These calculated values have been blurred a little, so none is exact

1. 4H-CSi, vacancy–P complex (VSi–PSi): approximate HSE06 (remark: P_Si–v_Si can rearrange into a lower defect; v_Si can rearrange into a lower defect) pairing energy (> 0 is attractive) for (P_Si–V_Si)^{0} formed from P_Si^{+1} + V_Si^{-1} 0.17 eV
2. baddeleyite-type HfO2, Y–Lu complex (YHf–LuHf): approximate HSE06 pairing energy (> 0 is attractive) for EF at the CBM -0.13 eV
3. monoclinic Ga2O3, C–Al complex (CO–AlGa): approximate HSE06 pairing energy (> 0 is attractive) for (Al_Ga–C_O)^{-1} formed from Al_Ga^{0} + C_O^{-1} -0.59 eV
4. wurtzite GaN in P63mc, As on N's site next to Fe on Ga's site: approximate HSE06 pairing energy (> 0 is attractive) for neutral defects 0.22 eV